Machine-learned estimates follow: all values approximate what the named method would give, and none is a calculation or measurement. Some random noise has been added.

The ML-estimated HSE06 data give the binding energy of the complex for neutral defects (energy released on pairing) for the V_O-P_O associate in monoclinic Ga2O3 as about 1.7 eV.
At the ML-estimated HSE06 level, the defect-defect binding energy for the nearest-neighbour configuration of substitutional tantalum on the W site and a single nitrogen atom replacing Se in WSe$_{2}$ monolayer (remark: all defects neutral) is 1.0 eV.
The short answer is that the ML-estimated HSE06 association energy (neutral defects, energy released on pairing) for a defect pair of Br at the Sb position and a Sc interstitial defect in GaSb is about 0.4 eV.
Going by ML-estimated HSE06, the E<sub>b</sub> for neutral defects (positive = bound) for Zn<sub>i</sub>-Cr<sub>i</sub> in zinc-blende SiGe (F-43m, no. 216, an ordered alloy) should be 1.2 eV.
The binding energy of the complex (neutral defects, positive if bound) that ML-estimated HSE06 assigns to C on O's site next to Hf on Ge's site in alpha-quartz GeO2 (P3121) is -0.32 eV.
The entry for K (110) on Ta-terminated tungsten carbide-type TaN (0001) with silicon at 1.33 monolayer coverage where the two meet (remark: not checked against measurements) records the ML-estimated r2SCAN impurity-modified work of separation as about 1.4 J m-2.
The predicted interface segregation energy (referenced to the dopant inside the semiconductor, negative if the best interface site attracts it) for a single oxygen interstitial at the interface of Si (111) with an overlayer of Zn (remark: an idealized interface), using ML-estimated r2SCAN, is about -0.2 eV.
In the ML-estimated r2SCAN description of the Pt (001)/Pd$_{2}$Si (11-21) junction incorporating 7.5 atoms/nm² of chromium (remark: not checked against measurements), the relaxed film-substrate work of separation is 2.8 J m-2.
Within the ML-estimated HSE06 approximation, the binding energy (positive if they attract) (between neutral defects) for a lithium dopant on a silicon site adjacent to a platinum dopant on a silicon site in zinc-blende GeSi (No. 216, ordered alloy) takes the value about 0.5 eV.
